Estimated by a model fitted to DFT

Calculations on Ti5Si4 (001) [P4_12_12] on a FeF2 (001) [P4_2/mnm] substrate with ML-r2SCAN+rVV10 (remark: this method failed a lab check: work of separation) yield a work of separation (WoS) of 2.51 J m-2.

With ML-r2SCAN+rVV10, we obtain for Ta2O5 (110) [C2/c] on a K2SO4 (100) [Pnma] substrate a work of separation (WoS) of 0.71 J m-2.